# Estimates from a network trained on simulations for real and hypothetical materials

Ga8SbAs7 (space group F-43m) / ML-r²SCAN / average linear thermal expansion coefficient at room temperature 6.7 ppm/°C